About these data: all values are estimated by a machine-learned model of the named method and are neither calculated nor measured. Some random noise has been added.

Note on the nearest-neighbour pair of one Sr atom in place of a host Ca atom and the Cr_i defect in fluorite CaF2: pair binding energy (neutral charge states, negative if unbound) with ML-predicted HSE06 is 1.0 eV.
Property: neutral-pair binding energy; system: a single F atom replacing O and the Zr interstitial on neighbouring sites in orthorhombic Si2N2O; ML-predicted HSE06 value: about 1.4 eV.
Result for Bi occupying one Ga site paired with substitutional Sb on the N site at nearest-neighbour distance in wurtzite GaN, ML-predicted HSE06 level, pair stabilization energy (energy saved by combining two neutral defects into a neutral complex): 0.17 eV.
For fluorite CeO2 with the Sn-on-Ce substitution sitting right next to Zr substituting for Ce, the binding energy (neutral pair relative to its separate neutral parts, positive if bound) expected from ML-predicted HSE06 is 0.4 eV.
ML-predicted HSE06 predicts the pair binding energy (neutral charge states, negative if unbound) for the V_Te defect in monolayer MoTe2 after capturing the Ag adatom to be 2.5 eV.
The predicted neutral-pair binding energy (positive when the pair is more stable than its separate neutral parts) for an interstitial Cu atom and the Mn_Cu substitutional defect on neighbouring sites in cuprite Cu2O, using ML-predicted HSE06, is 0.9 eV.
The binding energy (energy released when two neutral defects form a neutral pair) for Sc2O3 containing P on the Sc sublattice and an empty O lattice site as nearest neighbours, according to ML-predicted HSE06, is 1.1 eV.
The ML-predicted HSE06 value of the binding energy (drop in energy from two distant neutral defects to one neutral pair) for an interstitial Pt atom as a nearest neighbour of an interstitial Hf atom in InP (F-43m) is 1.1 eV.
Evaluating the neutral-pair binding energy for a defect pair in In0.5Ga0.5As, with In and Ga in alternate (001) planes (the real alloy is mostly random) with the Ag_In substitutional defect next to Br at a site normally held by As with ML-predicted HSE06 gives 1.6 eV.
Next is Ag at an interstitial site next to Mg occupying one Zn site in ZnSe, where ML-predicted HSE06 puts the binding energy (neutral pair relative to its separate neutral parts, positive if bound) at 0.8 eV.
We report the ML-predicted HSE06 neutral binding energy (referenced to the two isolated neutral defects, positive if pairing is favoured) for a single Nb interstitial in the first coordination shell of one Ti atom in an interstitial position in 4H-SiC as 2.6 eV.
For litharge-type SnO with an interstitial Ru atom sitting right next to N substituting for O, the ML-predicted HSE06 pair binding strength (energy by which the neutral pair lies below its separate neutral constituents) is about 1.12 eV.
In ML-predicted HSE06, the binding energy associated with C at a site normally held by Te as a nearest neighbour of vanadium occupying one Zn site in zinc-blende ZnTe (remark: all defects neutral) is 3.2 eV.
ML-predicted HSE06 defect-pair binding energy (all species neutral, positive for attraction) for P occupying one Ga site directly beside Se substituting for As in In0.5Ga0.5As, with In and Ga in alternate (001) planes (the real alloy is mostly random): 0.6 eV.
The binding energy (neutral pair relative to its separate neutral parts, positive if bound) for GaAs (F-43m) containing the Pd interstitial and Ti at an interstitial site as nearest neighbours, according to ML-predicted HSE06, is about 0.95 eV.
Using ML-predicted HSE06, we find that the neutral-pair binding energy for the Ta_i defect immediately neighbouring substitutional Na on the Be site in wurtzite BeO is 7.75 eV.
ML-predicted HSE06 | a single Bi atom replacing O and interstitial Fe on neighbouring sites in β-Ga2O3 | defect-pair binding energy (all species neutral, positive for attraction) | about 1.2 eV
For the first-neighbour pair formed by a single Cr adatom and As occupying one S site in monolayer MoS2, the neutral complex binding energy at the ML-predicted HSE06 level of theory is about 1.72 eV.
